Estimated by a model fitted to DFT

At the ML-estimated r2SCAN+rVV10 level, Zr3Te(110) (I-4) deposited on BaTiO3(11-20) (R3m) (remark: this method failed a lab check: work of separation) shows a work per unit area to separate the interface into two free surfaces of 2.53 J/m2.

According to ML-estimated r2SCAN+rVV10, Immm LiC(011) on F-43m ZnS(100) has a work per unit area to separate the interface into two free surfaces of 0.84 J/m2.

At the ML-estimated r2SCAN+rVV10 level, InGaSb2(001) (P-4m2) [zincblende (100)] deposited on HfSe2(0001) (P-3m1) shows a work per unit area to separate the interface into two free surfaces of 0.31 J/m2.

At the ML-estimated r2SCAN+rVV10 level, Ti5Se4(100) (I4/m) deposited on AlAs(110) (F-43m) (remark: this method failed a lab check: work of separation) shows a work per unit area to separate the interface into two free surfaces of 0.39 J/m2.

According to ML-estimated r2SCAN+rVV10, LaH2(111) (Fm-3m) deposited on BiF3(101) (Pnma) (remark: this method failed a lab check: work of separation) has a work per unit area to separate the interface into two free surfaces of 2.45 J/m2.

According to ML-estimated r2SCAN+rVV10, ZnO(0001)A (P63mc) deposited on InGaO3(0001) (P63/mmc) has a work per unit area to separate the interface into two free surfaces of 1.86 J/m2.

According to ML-estimated r2SCAN+rVV10, Nb3Sn(110) (Pm-3n) deposited on LaAlO3(10-14) (R-3c) (remark: this method failed a lab check: work of separation) has a work per unit area to separate the interface into two free surfaces of 2.14 J/m2.

At the ML-estimated r2SCAN+rVV10 level, LuS(100) (Fm-3m) deposited on Cu15Si4(110) (I-43d) shows a work per unit area to separate the interface into two free surfaces of 1.98 J/m2.

According to ML-estimated r2SCAN+rVV10, BaAg5(11-21) (P6/mmm) deposited on In(110) (I4/mmm) has a work per unit area to separate the interface into two free surfaces of 1.5 J/m2.

At the ML-estimated r2SCAN+rVV10 level, ScGe2(010) (Cmcm) deposited on ScAl3(100) (Pm-3m) shows a work per unit area to separate the interface into two free surfaces of 2.5 J/m2.

At the ML-estimated r2SCAN+rVV10 level, CaAg(001) (Cmcm) deposited on Cu2ZnSiS4(010) (Pmn21) (remark: this method failed a lab check: work of separation) shows a work per unit area to separate the interface into two free surfaces of 1.09 J/m2.

At the ML-estimated r2SCAN+rVV10 level, AgMg(110) on N-ended Ta2N(−12−11) (ε-Fe2N structure) (remark: this method has passed no lab check, and failed one on pairs that react) shows a reversible work per unit area to separate the interface into two free surfaces of 2.01 J/m2.